Estimates, from a fitted model

Columns: ML-estimated band-gap energy [eV]; ML-estimated modulus of rigidity [GPa]; ML-estimated total thermal conductivity [W/(m K)]; ML-estimated static dielectric constant; ML-estimated bulk modulus [GPa]
Ca2Ti4O9F1.7Cl0.3, 3.4 57 2.31 30 117
CaN14Si10, 4.7 106 14.5 10 188
Sr3P2, 1.4 21.4 1.77 16 41.6
Sr2MgTeO6, 4.3 80 3.50 14 140
Sm4Ti0.05Se2.95O4 (Amm2), 1.8 36.5 2.38 21 87
Ba0.95Sr0.05Br2, 6.5 12.5 0.82 9 26.3
Ca0.34Eu1.66ZnWO6, 2.2 55 1.88 21 133
Rb2La2Sb2S9, 2.3 13.8 0.84 15 24.6
La0.45Y0.55H3, 2.3 46.7 3.81 21 73
CsSmGeS0.3Se3.7, 2.2 12.5 0.68 11 22.5
Y3AgCrSe7, 1.1 28.2 0.83 16 63
V4In2O13, 2.7 26.6 4.24 10 48.1
ScCu3Ge2Se5, 1.1 25.8 1.11 16 54
Ba1.812H2.3562F0.2618Br, 3.6 19.1 1.68 10 30.9
CuBi2S4, 0.53 18.4 0.71 43 46.5
La1.9Nd0.1GeS5, 2.6 28.1 1.31 16 62
RuAsSe0.95O0.05, 1.0 95 9.1 25 137
Bi13S17Br2.5Cl0.5, 1.2 19.2 0.63 69 35.1
Nd(GaS2)3, 2.7 27.5 1.09 14 58
AgInSiTe4, 1.3 15.8 0.89 12 28.8
Ba3Ag2(GeS4)2, 2.7 21.3 0.66 12 43.7
MoSe0.18S1.82, 1.8 40.9 36.6 13 57
Na2SbAgS4, 2.1 9.7 0.69 11 25.9
Cs1.91K0.09AgBiBr6, 2.1 8.8 0.345 13 23.6
HfSb0.06P1.94H6O10, 6.3 22.4 1.64 6.3 34.1
CdAgBiS3, 1.4 17.6 0.51 30 47.0
Sr0.9Mn0.1Cu3O4, 1.0 38.8 4.30 10 74
Sn3IO4F3, 2.6 24.8 2.53 12 45.6
Na9P3Bi4O6, 1.3 17.9 1.20 13 30.6
PGeS3, 2.6 12.0 2.84 10 17.7
Nd4Ge2.85Si0.15S12, 2.6 26.1 1.12 14 55
Ca0.69Cd0.31PtB2O6, 2.6 55 5.7 9 138